Machine-learning estimates for known or invented materials (not simulated directly)

Cs3PbPd2F9 (P-3m1) was studied in ML-r2SCAN shifted to the HSE06 gap with spin–orbit coupling, where its Δn (long-wavelength limit) equals 0.041.

TaFe2Si5 (I4/mmm) was studied in ML-r2SCAN, where its largest sphere-integrated spin magnetisation equals 0.68 μ_B.

PrScMnSO3 (P-1) (at 300 K) was studied in ML-r2SCAN, where its heat-capacity-weighted phonon–phonon linewidth in per cent of frequency equals 3.32.

Within ML-r2SCAN+U and HSE06, Y2MnTiO6 (P21/c) is found to have a vibrational frequency with the highest IR intensity of 323 cm-1.

Within ML-r2SCAN+U, Li6Sb2O7 (P1) is found to have a minimum lattice thermal conductivity of 1.42 W/(m K).

Within ML-r2SCAN, NbFeNiZn (I-4m2) is found to have a reflectance at 633 nm of 55.9 %.

Li2AsNbO6 (P4mm) was studied in ML-r2SCAN, where its maximum e31,f equals 1.02 C/m2.

Within ML-r2SCAN, the (010) surface of Ca2ScAsO6 (P21/c) (from the bulk band edges) is found to have an electron affinity χ of 2.70 eV.

DyCu2O4 (C2/c) was studied in ML-r2SCAN, where its constant-volume specific heat (Cv, 298 K) equals 0.378 J/(g K).

Within ML-r2SCAN, Sr3Ni2Ga9 (Immm) is found to have a width of the hyperbolic region of 0.000 eV.

Within ML-r2SCAN, LiHoO2 (P4/mnc) (at 300 K) is found to have a heat-capacity-weighted phonon–phonon linewidth in per cent of frequency of 4.41.

Within ML-r2SCAN, SrPu3Co10Sb2 (Pban) is found to have a density of states at the Fermi level with spin-orbit coupling of 0.87 per eV per atom.

ScY15O24 (C2) was studied in ML-r2SCAN, where its abs(dh) equals 0.13 pC/N.

CaSiGeAu4 (Cmmm) was studied in ML-r2SCAN, where its imaginary part of the dielectric constant at a wavelength of 633 nm equals 15.9.

Within ML-r2SCAN, CaLaAg4Mg2 (Pmm2) is found to have a reflectance at 450 nm of 58.7 %.

Within ML-r2SCAN with spin–orbit coupling, NH4InF4 (I41/a) is found to have a valence-band spin-splitting coefficient α of 0.0000 eV Å.

Within ML-r2SCAN+U, AlRuO4 (P21/c) is found to have a C11 of 337 GPa.

Y5Ni6In11 (Cmmm) was studied in ML-r2SCAN, where its first (lowest) plasmon energy equals 13.0 eV.

YMgCrS4 (Imma) was studied in ML-r2SCAN shifted to the HSE06 gap, where its absorption coefficient at 589 nm from direct transitions equals 0.0 per μm.

CaSb2O6 (P-31m) was studied in ML-DD-r2SCANH with spin-orbit coupling, where its bandgap difference (lowest direct − fundamental, DD-r2SCANH) equals 0.250 eV.

C20H16Cl2N4O8Pt (P-1) was studied in ML-r2SCAN with spin–orbit coupling, where its electronic band gap at the r2SCAN+SOC level equals 2.29 eV.

calcium hexafluoroplatinate (R-3) was studied in ML-r2SCAN, where its reflectivity below the band gap equals 0.0462.

Ca4Bi2Se (I-42d) was studied in ML-r2SCAN shifted to the HSE06 gap with spin–orbit coupling, where its predicted onset–gap separation (E_onset − E_gap) equals 0.135 eV.

Within ML-r2SCAN, Al7Zn3F (Pbcm) is found to have a reflectance at 450 nm of 78.2 %.

Bi(Ge) in orthorhombic barium digermanide was studied in ML-r2SCAN with HSE06 band edges (remark: further charges may be stable), where its donor level (+1/0) below Ec equals 0.14 eV.

MnAl2VGaCo2 (I-4m2) was studied in ML-r2SCAN, where its slope of ln(magnetic moment) vs. ln(volume) equals 2.51.

SnAs4O12 (I4/mmm) was studied in ML-r2SCAN, where its in-plane (ab) electron effective mass equals 0.32 m_0.

La7Y3 (C2/m) was studied in ML-r2SCAN, where its C66 equals 19.1 GPa.

Within ML-r2SCAN, Ni2Al2Si (P-3m1) is found to have a longitudinal speed of sound of 7.73 km/s.

Within ML-r2SCAN, Sc4RhPt3 (P4/mmm) is found to have a V/N of 17.4 Å³/atom.

Within ML-r2SCAN+rVV10 and r2SCAN, Zn3In2S6 (P3m1) is found to have a m*_pol (electron) of 0.165 m_0.

Cu6Co2Ge (C2/m) was studied in ML-r2SCAN, where its rms Fermi velocity ⟨v_F²⟩^(1/2) equals 4.81 ×10⁵ m/s.